ML estimates for known or invented materials (not calculations).

When a CdS/ZnxMg1−xSe (x = 0.1875) heterostructure, (001) orientation, at the in-plane lattice constant of InP is calculated with ML-HSE06 with spin–orbit coupling (remark: this method failed a lab check), the hole barrier from the first layer into the second is 0.06 eV. We ran ML-r²SCAN on a learned potential's paths on migration of the Ge vacancy in Ge4NaO13Pr3 (space group P-1, #2) (ion charge: 2, path: the easiest) and found that its migration barrier is 1.50 eV. When the (111) surface plane of Nb2O5 (space group C2/c, #15) is calculated with ML-r²SCAN, the ionization potential is 7.61 eV. When the (001) surface of Sc5TcSnMo5Ir6 (space group Immm) is calculated with ML-r²SCAN, the work function is 4.03 eV.